Estimated by a model fitted to DFT

ML-predicted hybrid DFT (HSE06) run on wurtzite GaN in P63mc, O(N)-Hf(Ga) complex finished: association energy (> 0 is attractive) for Fermi energy at the valence band edge = -0.52 eV